Machine-learning estimates, not calculations

α-aluminium oxide (space group R-3c, no. 167), Ga incorporated on the Al sublattice next to Li incorporated on the Al sublattice by ML-predicted HSE06 → binding energy of the complex (Ga_{Al}^{0} + Li_{Al}^{0} ⇌ (Ga_{Al}–Li_{Al})^{0}, positive if bound) 0.09 eV
4H-SiC (space group P63mc), O on Si's site next to interstitial Mn by surrogate HSE06 → binding energy of the complex (O_{Si}^{+} + Mn_{i}^{2+} ⇌ (O_{Si}–Mn_{i})^{3+}, positive if bound) 1.22 eV